Approximate values from a learned model (not first-principles results).

ML-r²SCAN shifted to the HSE06 gap gives Ba3V2O8 (R-3m) a refractive index n in the crystallographic c direction at λ = 589 nm of 2.01. ML-r²SCAN+U shifted to the HSE06 gap predicts that Li2Ti2CrGa2Ni2F21 (P-1) has a refractive index n in the crystallographic c direction at λ = 589 nm of 1.53. ML-r²SCAN shifted to the HSE06 gap gives Rb3VO3Se (R3c) a refractive index n in the crystallographic c direction at λ = 589 nm of 1.90. ML-r²SCAN shifted to the HSE06 gap gives RbIn2P2 (P63/mmc) a refractive index n in the crystallographic c direction at λ = 589 nm of 3.04. ML-r²SCAN shifted to the HSE06 gap + spin-orbit coupling gives BaUZrS6 (P-31c) a refractive index n in the crystallographic c direction at λ = 589 nm of 2.65. ML-r²SCAN+rVV10 shifted to the HSE06 gap gives Cd3ZnI8 (R-3m) a refractive index n in the crystallographic c direction at λ = 589 nm of 2.30. ML-r²SCAN+U+rVV10 shifted to the HSE06 gap gives CeMgBr6 (P-31m) a refractive index n in the crystallographic c direction at λ = 589 nm of 2.22. ML-r²SCAN+rVV10 shifted to the HSE06 gap gives Sr3TeBr8 (R-3m) a refractive index n in the crystallographic c direction at λ = 589 nm of 2.03. ML-r²SCAN+rVV10 shifted to the HSE06 gap gives Ca3PN (Pmc21) a refractive index n in the crystallographic c direction at λ = 589 nm of 2.83. ML-r²SCAN+U shifted to the HSE06 gap predicts that CuPdO2 (I41/amd) has a refractive index n in the crystallographic c direction at λ = 589 nm of 2.82. ML-r²SCAN+rVV10 shifted to the HSE06 gap predicts that TmOI (Pmmn) has a refractive index n in the crystallographic c direction at λ = 589 nm of 2.05. ML-r²SCAN+rVV10 shifted to the HSE06 gap predicts that Pu(IO3)4 (P42/n) has a refractive index n in the crystallographic c direction at λ = 589 nm of 2.07. ML-r²SCAN+U shifted to the HSE06 gap gives TlV(SO4)2 (R-3) a refractive index n in the crystallographic c direction at λ = 589 nm of 1.79. ML-r²SCAN shifted to the HSE06 gap gives Ca2ScBeAs2F3 (P1) a refractive index n in the crystallographic c direction at λ = 589 nm of 2.65. ML-r²SCAN shifted to the HSE06 gap gives SrMg2CrN4 (Pmn21) a refractive index n in the crystallographic c direction at λ = 589 nm of 2.61. ML-r²SCAN shifted to the HSE06 gap predicts that Cs2CaH2F2 (I4/mmm) has a refractive index n in the crystallographic c direction at λ = 589 nm of 1.65.